Values estimated by a neural network for materials that may not exist (not first-principles results):

ML-r²SCAN gives V9Ti7 (Pm-3m) a bulk modulus B of 119 GPa. ML-r2SCAN+U gives Cs4CrP6RuO20 (Pba2) a bulk modulus B of 40 GPa. ML-r²SCAN predicts that Ca5Sn2Bi (I4/mcm) has a bulk modulus B of 36 GPa. ML-r²SCAN gives CaLaTb (Pnma) a bulk modulus B of 25 GPa. ML-r²SCAN predicts that SrBi4O8 (P-1) has a bulk modulus B of 52 GPa. ML-r2SCAN+rVV10 gives Hf6Ga3Si10Ni6Ge5 (C2) a bulk modulus B of 149 GPa. ML-r²SCAN gives BiNi2TiO6 (Pnma) a bulk modulus B of 161 GPa. ML-r2SCAN+rVV10 predicts that C18H14CuN8 (Pmm2) has a bulk modulus B of 16 GPa. ML-r2SCAN+rVV10 predicts that Sc2CdSe4 (P63mc) has a bulk modulus B of 64 GPa. ML-r²SCAN predicts that CaSnF6 (R-3) has a bulk modulus B of 12 GPa. ML-r²SCAN gives Mn4ZnGa2Co6Ni10 (P3) a bulk modulus B of 184 GPa. ML-r2SCAN+rVV10 predicts that Y2Cu3Zn8Al6 (R-3m) has a bulk modulus B of 105 GPa. ML-r2SCAN+rVV10 predicts that Cs3GeSe3 (P21/c) has a bulk modulus B of 17 GPa. ML-r²SCAN predicts that Sc4CoCu2Pt (R-3m) has a bulk modulus B of 107 GPa. ML-r²SCAN gives HfNbCr (Imma) a bulk modulus B of 116 GPa. ML-r²SCAN predicts that Ti2TeSe (R3m) has a bulk modulus B of 88 GPa.